Approximate values: calculated results with some random noise added.

Method: approximate HSE06 hybrid DFT; property: Eb (energy cost of separating the pair) for neutral pair from neutral constituents; structure: a gallium atom occupying an indium lattice site adjacent to a tin atom occupying an indium lattice site in bixbyite In2O3 (Ia-3, no. 206); value: 0.41 eV.
At the approximate HSE06 hybrid DFT level, the Eb (energy cost of separating the pair) for p-type limit, EF = Ev for B on Si's site next to B on Si's site in Si2N2O (Cmc21) (remark: the host may rearrange around B_Si–B_Si(+1)) is 1.76 eV.
Entry for Pd(111) on BeAl2O4(101) (olivine structure) (remark: this method failed a lab check: a work of adhesion's change between two substrates): approximate r²SCAN+rVV10 interfacial work of separation = about 1.35 J/m^2.
For Y migration by the vacancy mechanism in AlN (P63mc, wurtzite, on Al's site, paired with a vacancy of Al, charge -3), the approximate r2SCAN meta-GGA E_mig within the (0 0 1) plane is 3.28 eV.
The approximate r2SCAN meta-GGA prediction for the upper bound on the migration barrier in the (0 0 1) plane of interstitial iron (Fe_i) diffusion in ordered crystalline InGaZnO4 (charge state +2, unpaired electrons: 4) is about 1.05 eV.
The approximate HSE06 hybrid DFT value of the metastable transition level ε(3+/2+) measured from the VBM for C on O's site in monoclinic HfO2 (P21/c) is about 2.96 eV.
Result for a B2 YbIn(110)/monoclinic TaAs2(100) junction, approximate r²SCAN+rVV10 level, interfacial work of separation: about 2.14 J/m^2.
The approximate r²SCAN+rVV10 with HSE06 band edges result for the VBO (bottom layer − the top layer) of ZrSSe on PtTe2 (remark: unreliable, as it has next to no gap; this method failed a lab check: barrier for holes) is 2.07 eV.
According to approximate r²SCAN+rVV10 with HSE06 band edges, the n-type Schottky barrier for Pm-3m TmIn3(110) on Fm-3m K2Pt(110) (remark: this method failed a lab check: a barrier's change between two metals on one substrate; 4f levels left out) equals 0.05 eV.
The segregation energy E_seg from the In0.5Ga0.5As interior obtained with approximate r2SCAN meta-GGA for Ge_Al, Ge_Ga or Ge_In at the In0.5Al0.5As/In0.5Ga0.5As(001) interface (at a coverage of 0.72 × 10¹⁴ atoms cm⁻²) is about 0.0 eV.
Within the approximate r2SCAN meta-GGA approximation, the shift in band alignment of AlN with respect to GaN for the As-on-N substitutional defect at the interface of AlN on (0001)-oriented GaN (at a coverage of 0.71 × 10¹⁴ atoms cm⁻²) takes the value -0.1 eV.
Our approximate r2SCAN meta-GGA estimate of the interface segregation energy E_seg with respect to bulk Ge for interstitial O at the Ge/Si0.25Ge0.75(001) interface (at a coverage of 1.59 × 10¹⁴ atoms cm⁻²) (remark: the alloy is an ordered stand-in) is about -1.72 eV.
With the approximate r2SCAN meta-GGA functional, the activation energy of diffusion for migration of the Au_Ni–V_Ni pair in fcc Ni works out to about 2.03 eV.
The ΔEm for 3D migration that approximate r2SCAN meta-GGA assigns to interstitial ruthenium (Ru_i) diffusion in cuprite Cu2O (charge state +1, unpaired electrons: 3) (remark: The search reached its limit of time before it had tried every likely hop, so a lower path is likelier than usual; The lowest form's or the saddle's largest moves, in the smaller cell and then in HSE06, add up to over 0.8 Å, so HSE06's value is less sure) is about 1.15 eV.
Q: What is the approximate HSE06 hybrid DFT transition level ε(0/-) measured from the VBM for a magnesium atom occupying a silicon lattice site adjacent to a phosphorus atom occupying a silicon lattice site in beta-Si3N4 (P63/m, no. 176)? A: 0.9 eV.
